Rough figures, taken from calculations and perturbed at random.

For the segregation energy per defect for the S-decorated Cu Σ27(115) grain boundary (structure II, interstitial position 1), the approximate r2SCAN (VASP, on a learned potential's structure, cutoff ev: 450, mesh ang: 32) value is -0.45 eV.
Property: top of the highest hop in which the guest moves; system: migration of the Fe(Ga)–Vac(Ga) pair in gallium(III) antimonide (charge state -3, unpaired electrons: 5); approximate DFT-r2SCAN value: 0.64 eV.
Note that the approximate LDA (VASP, on a learned potential's structure, grain ang: 18, relaxed ang: 13) segregation energy per defect for a (10-14) ruthenium grain boundary (form 2) containing an interstitial oxygen impurity at position 2 is -1.7 eV.
Using approximate r2SCAN with HSE06 band edges, we find that the hole barrier for Si(001) covered by Ta2Si, with segregated H (remark: this method failed its lab check) is 0.5 eV.
In this work, the vacancy formation energy for migration of the Si(Ni)–Vac(Ni) pair in nickel at the approximate DFT-r2SCAN level is 1.65 eV.
The top of the highest hop in which the guest moves that approximate DFT-r2SCAN assigns to migration of the F(O)–Vac(O) pair in aluminum(III) oxide (C2/m, θ-phase, charge state +1) (remark: At the highest saddle the closed shell isn't the lowest electronic state) is 3.64 eV.
Within approximate DFT-r2SCAN, the binding energy (positive if they attract) (Al_Si(-1) + H_i(+1) → Al_Si–H_i(0)) for a complex of an interstitial H atom and Al replacing Si in β-trisilicon tetranitride comes to about 0.36 eV.
Density functional theory with approximate DFT-r2SCAN puts the shift of the band offsets (In0.5Ga0.5As less InP) for Ga- or In-site B at the In0.5Ga0.5As-on-InP(001) interface (1.43×10¹⁴ atoms/cm²) at about 0.02 eV.
Q: What is the approximate DFT-r2SCAN transition level above valence band (+1/0) for a complex of Y replacing Al and Ca replacing Al in aluminium nitride? A: -0.40 eV.
In this work, the free energy of segregation to grain boundaries for Ag with Na in solid solution (500 K) at the approximate DFT-r2SCAN level is about -0.04 eV.
The table lists the approximate DFT-r2SCAN upper bound on the migration barrier (in all three dimensions) for C migration by the interstitial mechanism in BN (P63/mmc, hexagonal, charge 0, unpaired electrons: 2) as about 2.80 eV.
With exchange and correlation described by approximate DFT-r2SCAN, the shift of the band offsets (Si0.75Ge0.25 less Si) for lead substituted for germanium or silicon at the interface of Si0.75Ge0.25 grown on Si(110) (0.6×10¹⁴ atoms/cm²) (remark: the alloy is an ordered stand-in) is 0.01 eV.
Next is 4H-SiC(0001) covered by Yb3Si5 (remark: this method failed its lab check), where approximate r2SCAN with HSE06 band edges puts the electron barrier at about 1.4 eV.
Approximate DFT-HSE06 | C on Al's site next to Ge on Al's site in α-Al2O3 (R-3c) | binding energy (positive if they attract) (Fermi level at mid-gap) | 0.56 eV
With approximate r2SCAN+rVV10 with HSE06 band edges, the electron barrier from the lower sheet into the upper for PbI2 on In2Se3-up is about 0.97 eV.
